Calculated results with some random noise added

β-gallium(III) oxide (No. 12), pair made of an In substitutional on Ga and a Fe substitutional on Ga | approximate DFT-HSE06 | association energy (positive if bound) for neutral defects -0.29 eV
α-gallium(III) nitride, pair made of an O substitutional on N and a B substitutional on Ga | approximate DFT-HSE06 | association energy (positive if bound) for Fermi energy at the valence band edge 0.44 eV
4H-silicon carbide, pair made of a Ti substitutional on Si and a Ga substitutional on Si | approximate DFT-HSE06 | association energy (positive if bound) for neutral defects 0.06 eV
monoclinic hafnia (No. 14), pair made of a Ta substitutional on Hf and a La substitutional on Hf | approximate DFT-HSE06 | association energy (positive if bound) for Fermi energy at mid-gap 0.64 eV